Estimates for ideal, clean interfaces

{"formula": "Ag(001) on MnP-type NiSi(111)", "xc": "ML-r²SCAN+rVV10", "remark": "this method has passed no lab check, and failed one on pairs that react", "work of separation [J/m²]": 2.18}
{"formula": "cubic PdCu3(110) on trigonal Ag2F(01-11)", "xc": "ML-r²SCAN+rVV10", "work of separation [J/m²]": 1.95}
{"formula": "orthorhombic CuSbS2(001) on orthorhombic Bi2O2S(110)", "xc": "ML-r²SCAN+rVV10", "work of separation [J/m²]": 0.54}
{"formula": "tetragonal Nb5Se4(110) on cubic SrTl(110)", "xc": "ML-r²SCAN+rVV10", "work of separation [J/m²]": 1.13}
{"formula": "Fm-3m GdSb(100) on Fm-3m NbC(100)", "xc": "ML-r²SCAN+rVV10", "work of separation [J/m²]": 1.66}
{"formula": "P6/mmm ThNi2(10-11) on P63/mmc Lu(10-11)", "xc": "ML-r²SCAN+rVV10", "work of separation [J/m²]": 2.9}
{"formula": "CoAl(110) on SiO2(001) (α-cristobalite structure)", "xc": "ML-r²SCAN+rVV10", "remark": "this method failed a lab check: a work of adhesion's change between two substrates", "work of separation [J/m²]": 2.09}
{"formula": "cubic SrTl(110) on cubic BaMoO3(110)", "xc": "ML-r²SCAN+rVV10", "work of separation [J/m²]": 1.76}
{"formula": "tetragonal Y2BiO2(001) on rhombohedral Bi(0001)", "xc": "ML-r²SCAN+rVV10", "work of separation [J/m²]": 1.5}
{"formula": "P4/mmm FePt(001) on Fm-3m Cu(111)", "xc": "ML-r²SCAN+rVV10", "work of separation [J/m²]": 3.79}
{"formula": "trigonal SrMg2N2(0001) on triclinic In4Sn3O12(01-1)", "xc": "ML-r²SCAN+rVV10", "work of separation [J/m²]": 2.1}
{"formula": "β-Mg2Si(110) on orthorhombic AlTaO4(010)", "xc": "ML-r²SCAN+rVV10", "work of separation [J/m²]": 1.25}
{"formula": "fluorite-type DyH2(110) on trigonal MgBe2N2(0001)", "xc": "ML-r²SCAN+rVV10", "remark": "this method failed a lab check: work of separation", "work of separation [J/m²]": 0.95}
{"formula": "marcasite-type NiSb2(010) on 413 MAX phase AlTi4N3(0001)", "xc": "ML-r²SCAN+rVV10", "work of separation [J/m²]": 2.95}
{"formula": "Fm-3m ZrC(100) on Fm-3m YB12(100)", "xc": "ML-r²SCAN+rVV10", "work of separation [J/m²]": 3.04}
{"formula": "hcp Os(10-10) on cubic NiAl(110)", "xc": "ML-r²SCAN+rVV10", "work of separation [J/m²]": 4.38}